Machine-learning estimates, not calculations

formula & space group & case & functional & remark & result \\
\hline
Hf0.5Zr0.5O2 in hafnia's polar orthorhombic form, with Hf and Zr in alternate (001) planes & - & Cd_Hf-N_O pair & ML-estimated HSE06 & - & fixed-charge binding energy for Cd_Hf(-2) + N_O(-1) → Cd_Hf–N_O(-3) -0.34 eV \\
BAs & F-43m & Ni_B-V_B pair with charge 0, zinc-blende & ML-predicted r2SCAN & - & kinetic barrier to long-range diffusion 3.38 eV \\
BN & - & interstitially diffusing Ru carrying total charge 0, zinc-blende & ML-estimated r2SCAN & - & kinetic barrier to long-range diffusion 1.62 eV \\
β-Si3N4 & - & Ba at a Si site paired with P replacing a Si atom & ML-predicted HSE06 & - & binding energy (positive if they attract) (Ba_Si(+1) + P_Si(+1) → Ba_Si–P_Si(+2)) 0.49 eV \\
monoclinic Ga2O3 & - & 1NN complex of one In atom in place of a host Ga atom with Cd on the Ga sublattice & estimated HSE06 & - & binding energy (positive if they attract) (Cd_Ga(+1) + In_Ga(0) → Cd_Ga–In_Ga(+1)) 0 eV \\
wurtzite ZnO & - & Be_Zn-Li_Zn complex & surrogate HSE06 & - & complex binding energy with E_F at mid-gap 0.03 eV \\
3C-SiC & - & interstitially diffusing P in the +3 charge state & estimated HSE06 & - & migration energy 2.56 eV \\
alpha-SnO & P4/nmm & first-neighbour pair formed by a single N atom replacing O and the Fe_Sn substitutional defect & estimated HSE06 & - & binding energy when E_F lies at mid-gap 0.46 eV \\
silicon & - & Pt_Si-Sc_Si complex & surrogate HSE06 & - & binding energy (attraction positive) for Pt_Si(+1) + Sc_Si(0) → Pt_Si–Sc_Si(+1) 1.47 eV \\
Al2O3 & C2/m & W migration by the vacancy mechanism, θ-phase, on Al's site, paired with a vacancy of Al, charge -2 & surrogate HSE06 & - & migration energy 3.11 eV \\
wurtzite GaN & P63mc & nearest-neighbour pair of the Cu_i defect and Sn at a site normally held by Ga & estimated HSE06 & - & charge-conserving binding energy for Sn_Ga(+1) + Cu_i(+1) → Sn_Ga–Cu_i(+2) -0.42 eV \\
SiO2 & - & substitutional Se on the O sublattice diffusing with a O vacancy [0], α-quartz & surrogate r2SCAN & - & migration energy 4.9 eV \\
orthorhombic Si2N2O & - & complex of a F atom occupying an O site and an extra, interstitial Cl atom & ML-predicted HSE06 & - & binding energy (positive if they attract) (F_O(+1) + Cl_i(+1) → F_O–Cl_i(+2)) -0.34 eV \\
monoclinic ZrO2 & P21/c & Mg on Zr's site next to Y on Zr's site & ML-predicted HSE06 & shallow levels aren't counted & +1/0 level relative to the VBM 0.62 eV \\
2H-MoS2 & - & complex of Al replacing a Mo atom and a B_Mo substitution & surrogate HSE06 & - & complex binding energy for total charge -4 -0.77 eV \\
2H-WS2 & - & Be_i-N_i complex & ML-HSE06 & - & binding energy when E_F lies at mid-gap 2.12 eV \\
BeO & - & Au(i) in charge state +1, wurtzite & surrogate r2SCAN & - & diffusion barrier 0.65 eV \\
zinc-blende AlAs & - & Ge on Al's site next to interstitial F & ML-predicted HSE06 & shallow levels aren't counted & +2/0 thermodynamic level (from VBM) 0.15 eV \\
zinc-blende ZnS & F-43m & C on S's site next to Te on S's site & ML-estimated HSE06 & - & association energy for C_S(-2) + Te_S(0) → C_S–Te_S(-2) 0.35 eV \\
baddeleyite-type HfO2 & - & interstitial F next to interstitial N & surrogate HSE06 & shallow levels aren't counted & ε(0/-2) − E_V 2.96 eV \\
C & Fd-3m & +1 state of interstitially diffusing Ni, diamond-cubic & estimated HSE06 & - & activation energy for migration 0.46 eV \\
InGaZnO4 & P2/m & complex of niobium at a zinc site and a H_i interstitial, an ordered alloy & ML-estimated HSE06 & shallow levels aren't counted & thermodynamic charge transition level (+4/+3) from the valence band 1.88 eV \\
CdTe & F-43m & Ru migration by the interstitial mechanism, zinc-blende, charge +2 & ML-estimated r2SCAN & - & activation energy for migration 0.93 eV \\
zinc-blende InP & F-43m & Ga on P's site next to O on P's site & ML-estimated HSE06 & - & binding energy in the neutral charge state 1.02 eV \\